compound  space group  theory  result
monoclinic TlGaO3  C2/m, no. 12  ML-HSE06  predicted band gap 1.81 eV
monoclinic Cs2Pb2Se3  C2/c, no. 15  ML-r2SCAN+rVV10  mean electron effective mass 0.47 m_e